We used a machine-learned model to estimate what the named method would give for every value below; these are not calculations or measurements. Some random noise has been added.

When H at an interstitial site at the boundary between Si(001) and a film of Sc5Sn3 (relaxed from COD 8104090) (remark: an idealized interface) is treated with surrogate r2SCAN, the segregation energy (minimum dopant energy over interface sites minus its energy within the semiconductor) is -2.0 eV.
Result for the La/SiGe(110) interface with one vanadium atom in an interstitial position (remark: an idealized interface), surrogate r2SCAN level, segregation energy (final minus initial energy as the dopant leaves the semiconductor interior for the best interface site): about -2.1 eV.
Entry for Be occupying one Si site at the boundary between Si(111) and a film of WB2 (remark: an idealized interface): surrogate r2SCAN energy of segregation (dopant at the optimal interface site minus dopant in the semiconductor) = about -1.8 eV.
Surrogate r2SCAN puts the segregation energy for substitutional Al on the Ge site at the plane of contact between amorphous AlLaO3 and Ge(001) (remark: an idealized interface; a learned potential made the glass) at -2.64 eV.
The surrogate r2SCAN dopant segregation energy (positive if the dopant prefers the semiconductor interior to every interface site) for the Ti interstitial where Ni2Si meets SiGe(001) (remark: an idealized interface) is -2.0 eV.
The surrogate r2SCAN data give the energy of segregation (dopant at the optimal interface site minus dopant in the semiconductor) for the amorphous TiO2/Si(001) heterointerface hosting Se at a site normally held by Si (remark: an idealized interface; a learned potential made the glass) as -0.93 eV.
Using surrogate r2SCAN, we find that the segregation energy per atom (most stable interface position minus a position inside the semiconductor) for the amorphous Nb2O5/Si(001) interface with a single Mn interstitial (remark: an idealized interface; a learned potential made the glass) is -0.5 eV.
The value we adopt for the surrogate r2SCAN bulk-to-interface transfer energy (dopant energy at the best interface site minus that in the semiconductor) of a single As atom replacing Si at the plane of contact between VPt and SiGe(110) (remark: an idealized interface) is -1.1 eV.
Q: What is the surrogate r2SCAN interface segregation energy (referenced to the dopant inside the semiconductor, negative if the best interface site attracts it) for a single Ga atom replacing Si at the buried interface of Ni2B-covered Si(111) (remark: an idealized interface)? A: -0.9 eV.
This section concerns an extra Ta atom between lattice sites at the SiGe3(001) face beneath a layer of amorphous Tm0.7Al0.3O0.91N0.39 (remark: an idealized interface; a learned potential made the glass), whose best-site segregation energy (interface minus semiconductor interior) in surrogate r2SCAN is about -6.60 eV.
System: the Cu_i defect located at the Ge(110)/EuSi2 boundary (remark: an idealized interface); functional: surrogate r2SCAN; interface segregation energy: -2.85 eV.
For reference, the surrogate r2SCAN segregation energy per dopant atom for the amorphous HfTiO4/Si(001) interface with an extra Fe atom between lattice sites (remark: an idealized interface; a learned potential made the glass) is about 0.1 eV.
Surrogate r2SCAN | an extra Fe atom between lattice sites at the boundary between Ge(110) and a film of Li (bcc) (remark: an idealized interface) | segregation energy (final minus initial energy as the dopant leaves the semiconductor interior for the best interface site) | -1.1 eV
Next is an extra Zr atom between lattice sites at the interface between CoSi and Si(111) (remark: an idealized interface), where surrogate r2SCAN puts the interfacial segregation energy (energy at the preferred interface site, taking the semiconductor interior as zero) at -3.3 eV.
In surrogate r2SCAN, the interface segregation energy (lowest-energy interface site minus semiconductor bulk site) associated with S substituting for Si at the buried interface of Pt2Si (ThH2 type)-covered Si(110) (remark: an idealized interface) is -1.44 eV.
Surrogate r2SCAN predicts the interface segregation energy (referenced to the dopant inside the semiconductor, negative if the best interface site attracts it) for an interface between GdSi (FeB type) and Ge(110) containing interstitial Cl (remark: an idealized interface) to be about -5.3 eV.
For a system consisting of P at a site normally held by Si at the interface of SrSi on SiGe(110) (remark: an idealized interface), the surrogate r2SCAN dopant segregation energy (best interface site relative to the semiconductor interior, negative if the interface is preferred) is about -1.7 eV.
Q: What is the surrogate r2SCAN segregation energy (dopant energy at the best interface site minus that inside the semiconductor) for the V5Si3/SiGe(001) heterointerface hosting the B_Si substitutional defect (remark: an idealized interface)? A: -1.70 eV.
